Machine-learning estimates, not calculations

compound; method; remark; work of separation [J/m²]
P4/mmm Ba2Nb5O9(001) on I-42d CdGeAs2(100); surrogate r2SCAN+rVV10; this method failed a lab check: work of separation; 1.26
V₅Si₃ (100) (I4/mcm) deposited on Cr₃Si (100) (Pm3̄n); surrogate r2SCAN+rVV10; -; 5.41
V₃B₄ (001) (Immm) deposited on TaNi₃ (001) (Pmmn); surrogate r2SCAN+rVV10; -; 4.88
YPd₃ (100) (Pm3̄m) deposited on VP (101̄0) (P6₃/mmc); surrogate r2SCAN+rVV10; -; 3.07
SiB₃ (010) (Imma) deposited on Zn₂SnO₄ (010) (Imma) [spinel (110)]; surrogate r2SCAN+rVV10; -; 4.09
Pnma NiGe(011) on I41md NbAs(001); surrogate r2SCAN+rVV10; -; 3.66
Fm-3m Au(110) on F-43m TiCoSb(110); surrogate r2SCAN+rVV10; this method failed a lab check: work of separation; 2.65
InGaP₂ (112) (P4̄m2) [zincblende (110)] deposited on Tl₂PtCl₆ (110) (Fm3̄m); surrogate r2SCAN+rVV10; -; 0.38
Fd-3m Bi2Ir2O7(111) on P42/mnm MoO2(100); surrogate r2SCAN+rVV10; -; 1.13
Zr₂Ni (110) (I4/mcm) deposited on NbAs₂ (101̄) (C2/m); surrogate r2SCAN+rVV10; -; 3.35
NdSe (100) (Fm3̄m) deposited on YbIn (110) (Pm3̄m); surrogate r2SCAN+rVV10; -; 1.18
ThSe (100) (Fm3̄m) deposited on YB₄ (100) (P4/mbm); surrogate r2SCAN+rVV10; -; 1.92
Cu₆Sn₅ (001) (C2/c) deposited on CdCN₂ (011̄2) (R3̄m); surrogate r2SCAN+rVV10; this method failed a lab check: work of separation; 0.82
Fe₄N (110) (Pm3̄m) deposited on MoO₂ (101) (P4₂/mnm); surrogate r2SCAN+rVV10; -; 2.34
CaHCl (001) (P4/nmm) deposited on K₂Pt (111) (Fm3̄m); surrogate r2SCAN+rVV10; -; 0.2
HfH₂ (101) (I4/mmm) deposited on SnSe₂ (0001) (P3̄m1); surrogate r2SCAN+rVV10; this method failed a lab check: work of separation; 1.88